Machine-learning estimates, not calculations

compound & space group & case & theory & remark & result \\
\hline
α-quartz SiO2 & P3221 & Te_O-Zn_Si pair & ML-HSE06 & - & association energy for Te_O(+2) + Zn_Si(+1) → Te_O–Zn_Si(+3) 6.16 eV \\
beta-Ga2O3 & C2/m & complex of N in place of one O atom and an extra, interstitial Fe atom & estimated HSE06 & - & neutral binding energy 1.98 eV \\
3C-SiC & F-43m & chlorine atom occupying a carbon site paired with a silicon vacancy & ML-estimated HSE06 & shallow levels aren't counted & transition level below conduction band (+1/0) 0.62 eV \\
o-HfO2 & Pca21 & substitutional Mg on the Hf site directly beside a single Mn atom replacing Hf & ML-HSE06 & shallow levels aren't counted & ε(-2/-3) above the valence band maximum 2.51 eV \\